Machine-learning estimates, not calculations

Task: estimate the estimated r2SCAN+rVV10 result for TiAl(101)/SnO2(110) (remark: this method failed a lab check: a work of adhesion's change between two substrates).
Answer: work of separation 2.87 J/m²

Task: estimate the estimated r2SCAN+rVV10 result for WC(10-10) on a PtGe(011) substrate.
Answer: work of separation 2.41 J/m²